# Estimates from a network trained on simulations (not calculations)

Compound; Symmetry; Method; Result
TaMoC2; Pnma; ML-r²SCAN, quasi-harmonic to first order; mean linear thermal expansion at 300 K by r2SCAN 5.1 10⁻⁶/K
tetragonal Th2Fe3Si4; P4_2/m; ML-r²SCAN; mean linear thermal expansion at 300 K 9.4 ppm/K